Output of a DFT surrogate for possibly hypothetical materials

Calculations on MgV3O6 (P1) with ML-HSE06 yield a predicted band gap of 1.85 eV.

Calculations on tetragonal Na2Zn2O3 (#92) with ML-r2SCAN (remark: without LO-TO splitting) yield a highest zone-center phonon frequency of 620 cm⁻¹.